Calculated results with some random noise added

crystal  space group  system  functional  remark  result
c-Si  -  Al on Si's site next to Sb on Si's site  approximate HSE06  -  binding energy when E_F lies at the valence band's top 1.01 eV
monoclinic HfO2  P21/c  Y on the Hf sublattice and a single H interstitial on neighbouring sites  approximate HSE06  -  Fermi-level-dependent binding energy at the conduction band's bottom 0.13 eV
hexagonal GaN  -  Sn on Ga's site next to Sn on Ga's site  approximate HSE06  -  defect-pair binding energy for Sn_Ga(+1) + Sn_Ga(+1) + e⁻ → Sn_Ga–Sn_Ga(+1) -0.22 eV
m-ZrO2  -  complex of N in place of one O atom and Si at a Zr site  approximate HSE06  -  transition level above valence band (+2/-1) 2.59 eV
wurtzite BeO  -  H_i defect and a single O vacancy on neighbouring sites  approximate HSE06  the atom fills the vacancy  depth of the +3/+1 level below the CBM 7.21 eV
wurtzite ZnO  P63mc  Na at a site normally held by Zn next to a single Zn interstitial  approximate HSE06  Na_Zn–Zn_i(+1) has rearranged away from the named sites; a level of Na_Zn may be missing  pair binding energy at total charge +1 2.23 eV
4H-carborundum  P63mc, hexagonal  complex of substitutional vanadium on the silicon site and a fluorine interstitial  approximate HSE06 hybrid DFT  -  pair binding energy (vanadium_Si[+] + F_i[-] → (vanadium_Si–F_i)[0], positive means attraction) 0.31 eV
bulk 2H-WSe2  -  Au interstitial with charge +1  approximate HSE06  r2SCAN's barrier changed by -0.12 eV from the smaller supercell to the larger, so it may not be converged in the cell's size  migration energy (within the (0 0 1) plane) 0.16 eV